Estimated by a model fitted to DFT

ML-r2SCAN+rVV10 run on D03 Fe3Si (100)/tetragonal ZrH2 (101) stack finished: work of separation = 3 J m⁻²
ML-r2SCAN+rVV10 run on cubic GaAs (100)/trigonal Pr2O2Se (01-11) stack finished: work of separation = 0.7 J m⁻²
ML-r2SCAN+rVV10 run on F-43m BP(110) on I-42d CuAlSe2(110) finished: work of separation = 1.2 J m⁻²
ML-r2SCAN+rVV10 run on I4/mmm TiGa3(112) on Pnma NaMgF3(001) (remark: this method failed a lab check: work of separation) finished: work of separation = 0.6 J m⁻²
ML-r2SCAN+rVV10 run on Fm-3m Rh2P(110) on Fm-3m Ag(100) finished: work of separation = 2.2 J m⁻²
ML-r2SCAN+rVV10 run on P6/mmm LaCu2(10-11) on P63mc GaN(11-20) (remark: this method failed a lab check: work of separation) finished: work of separation = 1.8 J m⁻²
ML-r2SCAN+rVV10 run on orthorhombic Ta5B6 (010)/B1 LiH (100) stack (remark: this method failed a lab check: work of separation) finished: work of separation = 1.4 J m⁻²
ML-r2SCAN+rVV10 run on cubic GaAs (100)/orthorhombic SrZrO3 (001) stack finished: work of separation = 1 J m⁻²
ML-r2SCAN+rVV10 run on Pm-3m PrB6(111) on Fm-3m Ag(110) finished: work of separation = 1.4 J m⁻²
ML-r2SCAN+rVV10 run on Ba(110) on In2O3(11−20) (corundum structure) (remark: this method failed a lab check: a work of adhesion's change between two substrates) finished: work of separation = 2.3 J m⁻²
ML-r2SCAN+rVV10 run on cubic RbCl (110)/zircon-type HfSiO4 (101) stack finished: work of separation = 1.2 J m⁻²
ML-r2SCAN+rVV10 run on cubic LaRu2 (111)/hexagonal Zn (10-10) stack finished: work of separation = 2.6 J m⁻²
ML-r2SCAN+rVV10 run on tetragonal Sn (101)/cubic antiperovskite Sr3BiN (110) stack (remark: this method failed a lab check: work of separation) finished: work of separation = 1.2 J m⁻²
ML-r2SCAN+rVV10 run on cubic YB12 (111)/trigonal SrMg2Sb2 (0001) stack (remark: this method failed a lab check: work of separation) finished: work of separation = 1.7 J m⁻²
ML-r2SCAN+rVV10 run on CsCl-type HoRh (100)/monoclinic NbSb2 (10-1) stack finished: work of separation = 2.7 J m⁻²
ML-r2SCAN+rVV10 run on cubic AuZn (111)/orthorhombic RuP2 (010) stack (remark: this method failed a lab check: work of separation) finished: work of separation = 1.8 J m⁻²
ML-r2SCAN+rVV10 run on cubic CuBr (110)/cubic MgSe (100) stack finished: work of separation = 0.4 J m⁻²
ML-r2SCAN+rVV10 run on P63/mmc AuSn(0001) on Fm-3m Cs2TeBr6(111) (remark: this method failed a lab check: work of separation) finished: work of separation = 0.3 J m⁻²
ML-r2SCAN+rVV10 run on Fm-3m Ca(100) on Pm-3m PdCu3(100) finished: work of separation = 2.5 J m⁻²
ML-r2SCAN+rVV10 run on Pm-3m TbZn(110) on Pm-3m Ti3AlC(100) finished: work of separation = 2.8 J m⁻²
ML-r2SCAN+rVV10 run on orthorhombic TlF (100)/rhombohedral MnTiO3 (01-12) stack finished: work of separation = 0.5 J m⁻²
ML-r2SCAN+rVV10 run on Pnma CuSbS2(100) on I-42d AgAlTe2(110) finished: work of separation = 0.4 J m⁻²
ML-r2SCAN+rVV10 run on hexagonal NiAs (10-11)/hexagonal PtSn (10-11) stack finished: work of separation = 2.2 J m⁻²
ML-r2SCAN+rVV10 run on B2 PrHg (110)/cubic SiC2N4 (110) stack (remark: this method failed a lab check: work of separation) finished: work of separation = 1.1 J m⁻²